Surrogate-model predictions for possibly hypothetical materials

## InGa3P4 [P-43m], P vacancy
ML-r2SCAN with HSE06 band edges results
remark: further charges may be stable
E(+/0) - E_VBM: 1.11 eV

## rhombohedral KLaS2(0001)/α-GaGeTe(0001) interface
ML-r2SCAN+rVV10 with HSE06 band edges results
valence band offset of KLaS2 with respect to GaGeTe: 0.22 eV

## Pt3AgSn4 [P-3m1], (10-10) surface
ML-r²SCAN results
work function φ: 4.40 eV

## Zn3TeSe2 [Cc], Sm on Zn's site
ML-HSE06 results
remark: further charges may be stable; 4f levels left out
acceptor ionization energy (0/-): 2.32 eV

## AsSe2Tl [Cc], As_Tl defect
ML-HSE06 results
remark: further charges may be stable
E(+/0) - E_VBM: 0.78 eV

## Mg2InGa4 [Imm2]
ML-r²SCAN results
ΔHf: -0.07 eV per atom

## tin magnesium potassium oxide glass (Mg/(Sn+Mg+K) = 0.14, K/(Sn+Mg+K) = 0.12)
ML-r2SCAN+rVV10 results
remark: a learned potential made the glass
volumetric mass density: 5.81 g/cm³

## Cr2Cu2Se8TiV [P4122]
ML-r2SCAN+rVV10 results
predicted energy band gap: 0.00 eV